Output of a DFT surrogate for known or invented materials (not simulated directly):

As3 Rh4 Si1 Sr2 (space group No. 115) by ML-r2SCAN -> plasma frequency 3.72 eV
ScY/Al₂O₃ by ML-r2SCAN (remark: a learned potential made the glass) -> unrelaxed work of separation 4.36 J/m²